{"compound": "MnGeSe3", "space_group": "R-3", "method": "ML-DFT-HSE06", "predicted band-gap energy [eV]": 0.04}
{"compound": "Mg3Pb2Y2Tl2Ge4S16", "space_group": "I-42d", "method": "ML-DFT-HSE06", "predicted band-gap energy [eV]": 3.12}
{"compound": "Bi2TmO4Br", "space_group": "Cc", "method": "ML-GW (G0W0 from r²SCAN)", "remark": "4f levels left out", "predicted band-gap energy [eV]": 3.12}
{"compound": "magnesium zinc tin telluride Mg24Zn7SnTe32", "space_group": "P-43m", "method": "ML-HSEsol", "predicted band-gap energy [eV]": 1.63}
{"compound": "SrScSbO5", "space_group": "P1", "method": "ML-DFT-HSE06", "predicted band-gap energy [eV]": 4.53}
{"compound": "tantalum vanadium nitride TaV2N3", "space_group": "R-3", "method": "ML-HSE06 with spin-orbit coupling", "predicted band-gap energy [eV]": 0.35}
{"compound": "Cu2NiMn3P6O24", "space_group": "P1", "method": "ML-DFT-HSE06", "predicted band-gap energy [eV]": 1.81}
{"compound": "C3H5As4RbO6", "space_group": "P21/c", "method": "ML-DFT-HSE06", "predicted band-gap energy [eV]": 4.91}